# Output of a DFT surrogate for materials that may not exist

Compound; Functional; Remark; Interface separation energy [J/m²]
barium stannate (110) [Pm-3m]/Bi2In4S9(100) [P21/m]; ML-r2SCAN+rVV10; this method failed a lab check; 0.92
sodium bifluoride (01-12) [R-3m]/strontium oxide (100) [Fm-3m]; ML-r2SCAN+rVV10; this method failed a lab check; 0.45